Surrogate-model predictions

[ML-predicted r2SCAN+rVV10] P4/mmm FePd(101) on I-42m Cu2CdSnTe4(103) (remark: this method failed a lab check: work of separation): work of separation = 1.78 J/m²
[ML-predicted r2SCAN+rVV10] P6₃/mmc BaAgSb(0001)/P6₃/mmc BN(0001) stack: work of separation = 0.27 J/m²